Machine-learning estimates, not calculations

4H-carborundum, nickel substituting for carbon next to tungsten substituting for carbon (Ni(C)–W(C)) by ML-HSE06 (remark: shallow levels aren't counted) => (-/2-) thermodynamic transition level above the valence band edge 3.07 eV
alpha-Al2O3 [R-3c], P on Al's site next to interstitial Na by ML-estimated HSE06 => binding energy for neutral defects (positive if bound) 2.89 eV